Output of a DFT surrogate for materials that may not exist.

ML-r2SCAN meta-GGA predicts that the (110) surface of PdSb2 (space group Pnnm) has a tensile surface stress averaged over directions of 0.37 N/m.
ML-r2SCAN meta-GGA predicts that YCr6Sn6(0001) (space group P6/mmm) has a tensile surface stress averaged over directions of 1.54 N/m.
ML-r2SCAN meta-GGA gives the (010) surface of RhSi2Pt3 (space group Imm2) a tensile surface stress averaged over directions of 1.84 N/m.
ML-r²SCAN+rVV10 gives ScTlVZnSb(100) (space group Fm-3m) a tensile surface stress averaged over directions of 1.22 N/m.